# Surrogate-model predictions for possibly hypothetical materials (not calculations)

silicon magnesium oxynitride glass (Si0.84Mg0.16O1.338N0.335) by ML-hybrid DFT (HSE06) (remark: a learned potential made the glass) -> estimated E_gap (incl. tail states) 4.75 eV
Se0.45Ge0.33As0.18Ga0.04 glass by ML-hybrid DFT (HSE06) (remark: a learned potential made the glass) -> estimated E_gap (excl. tail states) 1.85 eV
Se0.37Ge0.3Te0.28As0.05 glass by ML-hybrid DFT (HSE06) (remark: a learned potential made the glass) -> estimated E_gap (excl. tail states) 1.65 eV
Ge0.37As0.3Te0.28S0.05 glass by ML-hybrid DFT (HSE06) (remark: a learned potential made the glass) -> estimated E_gap (excl. tail states) 1.38 eV
As0.85Sb0.09Ge0.06 glass by ML-hybrid DFT (HSE06) (remark: a learned potential made the glass) -> estimated E_gap (excl. tail states) 1.60 eV
Mg0.45Al0.25Ta0.22Si0.08O1.54 glass by ML-hybrid DFT (HSE06) (remark: a learned potential made the glass) -> estimated E_gap (incl. tail states) 5.14 eV
amorphous Si64Te36 by ML-hybrid DFT (HSE06) (remark: a learned potential made the glass) -> estimated E_gap (excl. tail states) 1.67 eV
amorphous Al56Si39Sr5 oxynitride with 23% N by ML-hybrid DFT (HSE06) (remark: a learned potential made the glass) -> estimated E_gap (incl. tail states) 4.42 eV
amorphous Si77V17La6 oxynitride with 36% N by ML-DFT (r2SCAN) (remark: a learned potential made the glass) -> estimated E_gap (incl. tail states) 2.02 eV
Ge0.34Te0.33Sb0.23Al0.05Se0.05 glass by ML-hybrid DFT (HSE06) (remark: a learned potential made the glass) -> estimated E_gap (excl. tail states) 1.31 eV
amorphous Sb24Si5Se57S14 by ML-hybrid DFT (HSE06) (remark: a learned potential made the glass) -> estimated E_gap (excl. tail states) 1.73 eV
Si0.59La0.26Al0.15O1.79 glass by ML-hybrid DFT (HSE06) (remark: a learned potential made the glass) -> estimated E_gap (incl. tail states) 5.74 eV
aluminum yttrium oxynitride glass (Al0.86Y0.14O1.39N0.073) by ML-DFT (r2SCAN) (remark: a learned potential made the glass) -> estimated E_gap (incl. tail states) 3.74 eV
amorphous Si41Sc30Mg29 oxynitride with 23% N by ML-DFT (r2SCAN) (remark: a learned potential made the glass) -> estimated E_gap (incl. tail states) 3.27 eV
S0.55As0.29Si0.13Ge0.03 glass by ML-r²SCAN+D3 (remark: a learned potential made the glass) -> estimated E_gap (excl. tail states) 2.23 eV
Te0.62As0.18Ge0.11Sb0.09 glass by ML-hybrid DFT (HSE06) (remark: a learned potential made the glass) -> estimated E_gap (excl. tail states) 1.29 eV
La0.48Si0.4Ti0.12O1.76 glass by ML-hybrid DFT (HSE06) (remark: a learned potential made the glass) -> estimated E_gap (incl. tail states) 5.02 eV
silicon titanium magnesium oxynitride glass (Si0.82Ti0.11Mg0.07O1.219N0.474) by ML-DFT (r2SCAN) (remark: a learned potential made the glass) -> estimated E_gap (incl. tail states) 2.10 eV
Te0.57As0.25Ge0.12Si0.06 glass by ML-hybrid DFT (HSE06) (remark: a learned potential made the glass) -> estimated E_gap (excl. tail states) 1.41 eV
Sb0.78Si0.13As0.09 glass by ML-hybrid DFT (HSE06) (remark: a learned potential made the glass) -> estimated E_gap (excl. tail states) 1.32 eV
S0.5Ge0.2Si0.13Ga0.09Se0.08 glass by ML-hybrid DFT (HSE06) (remark: a learned potential made the glass) -> estimated E_gap (excl. tail states) 2.66 eV
P0.56Te0.38S0.06 glass by ML-hybrid DFT (HSE06) (remark: a learned potential made the glass) -> estimated E_gap (excl. tail states) 1.40 eV
amorphous Sb15Si12S73 by ML-r²SCAN+D3 (remark: a learned potential made the glass) -> estimated E_gap (excl. tail states) 1.97 eV
Se0.69Te0.18Ge0.13 glass by ML-hybrid DFT (HSE06) (remark: a learned potential made the glass) -> estimated E_gap (excl. tail states) 1.91 eV